Surrogate-model predictions

Q: What does ML-predicted HSE06 give for a defect pair of a Cd dopant on a Ga site and a Nb dopant on a Ga site in beta-gallium sesquioxide (C2/m) (remark: shallow levels aren't counted)?
A: The transition level above valence band (+1/0) is 3.26 eV.

Task: estimate the ML-HSE06 result for Be on C's site next to F on C's site in C (Fd-3m) (remark: shallow levels aren't counted).
Answer: transition level above valence band (+1/0) 1.45 eV

Task: estimate the ML-estimated HSE06 result for a defect pair of an In dopant on a Zr site and a Zr-site vacancy in ordered Hf0.5Zr0.5O2 (Pc) (chemically ordered alloy) (remark: shallow levels aren't counted).
Answer: transition level above valence band (-2/-3) 1.91 eV

Q: What does estimated HSE06 give for Re on Zn's site next to Si on Zn's site in wurtzite ZnO (P63mc) (remark: shallow levels aren't counted)?
A: The transition level above valence band (+4/+3) is 1.22 eV.

Task: estimate the surrogate HSE06 result for a defect pair of a Se dopant on a Ge site and a Ge-site vacancy in zincblende Si0.5Ge0.5 (chemically ordered alloy) (remark: shallow levels aren't counted).
Answer: transition level above valence band (-1/-2) 1.03 eV

Task: estimate the ML-estimated HSE06 result for a defect pair of the Cl interstitial and a native N interstitial in aluminium nitride (remark: shallow levels aren't counted).
Answer: transition level above valence band (+1/0) 1.86 eV

Q: What does ML-estimated HSE06 give for a defect pair of a N antisite on the Si site and an O dopant on a N site in beta-trisilicon tetranitride (P63/m) (remark: shallow levels aren't counted)?
A: The transition level above valence band (-3/-4) is 4.79 eV.

Q: What does estimated HSE06 give for Ca on Ti's site next to Zr on Ti's site in anatase TiO2 (I41/amd) (remark: shallow levels aren't counted)?
A: The transition level above valence band (+1/0) is 0.76 eV.

Q: What does ML-estimated HSE06 give for a defect pair of a B dopant on a Hf site and a N dopant on an O site in hafnium(IV) oxide (Pca21) (remark: shallow levels aren't counted)?
A: The transition level above valence band (-2/-3) is 5.59 eV.

Q: What does estimated HSE06 give for P on O's site next to interstitial Li in α-Al2O3 (R-3c) (remark: shallow levels aren't counted)?
A: The transition level above valence band (+3/+2) is 1.6 eV.

Task: estimate the ML-estimated HSE06 result for a defect pair of a N dopant on an O site and the C interstitial in monoclinic zirconium(IV) oxide (remark: shallow levels aren't counted).
Answer: transition level above valence band (0/-1) 3.41 eV

Q: What does ML-HSE06 give for Zn on Ga's site next to interstitial Mn in wurtzite GaN (P63mc) (remark: shallow levels aren't counted)?
A: The transition level above valence band (+2/+1) is 1.29 eV.

Q: What does surrogate HSE06 give for Cl on Se's site next to interstitial Ni in 2H-WSe2 (P63/mmc) (remark: shallow levels aren't counted)?
A: The transition level above valence band (+2/+1) is 0.3 eV.

Task: estimate the ML-estimated HSE06 result for Be on Si's site next to S on Si's site in 4H-SiC (P63mc) (remark: shallow levels aren't counted).
Answer: transition level above valence band (-1/-2) 3.08 eV

Q: What does ML-estimated HSE06 give for In on La's site next to Mo on Al's site in rhombohedral LaAlO3 (R-3c) (remark: shallow levels aren't counted)?
A: The transition level above valence band (+2/+1) is 2.96 eV.

Task: estimate the ML-HSE06 result for a defect pair of a Ca dopant on an In site and a S dopant on an O site in bixbyite diindium trioxide (remark: shallow levels aren't counted).
Answer: transition level above valence band (+3/+1) 1.34 eV

Q: What does estimated HSE06 give for a defect pair of an Al dopant on an Y site and a Ti dopant on an Y site in bixbyite yttrium sesquioxide (remark: shallow levels aren't counted)?
A: The transition level above valence band (+1/0) is 3.89 eV.

Task: estimate the surrogate HSE06 result for a defect pair of a Sc dopant on a Ge site and an O-site vacancy in rutile germanium(IV) oxide (remark: shallow levels aren't counted).
Answer: transition level above valence band (+1/-1) 2.98 eV

Task: estimate the ML-HSE06 result for interstitial C next to interstitial Cu in BN (F-43m) (remark: shallow levels aren't counted).
Answer: transition level above valence band (+3/+2) 0.08 eV

Q: What does estimated HSE06 give for Ca on Sn's site next to P on Sn's site in rutile SnO2 (P42/mnm) (remark: shallow levels aren't counted)?
A: The transition level above valence band (0/-1) is 1.09 eV.

Task: estimate the ML-HSE06 result for a defect pair of a B dopant on a Si site and a Re dopant on a Zr site in zirconium(IV) silicate (I41/amd) (remark: shallow levels aren't counted).
Answer: transition level above valence band (0/-1) 4.37 eV

Task: estimate the surrogate HSE06 result for a defect pair of a Cu dopant on a Si site and the Cu interstitial in α-quartz silicon(IV) oxide (remark: shallow levels aren't counted).
Answer: transition level above valence band (+1/0) 1.91 eV

Q: What does ML-HSE06 give for a defect pair of a Fe dopant on a La site and a Mg dopant on a La site in hexagonal lanthanum sesquioxide (P-3m1) (remark: shallow levels aren't counted)?
A: The transition level above valence band (0/-1) is 1.12 eV.

Q: What does estimated HSE06 give for a defect pair of an Al dopant on a Si site and the F interstitial in disilicon dinitride oxide (Cmc21) (remark: shallow levels aren't counted)?
A: The transition level above valence band (+1/0) is 0.09 eV.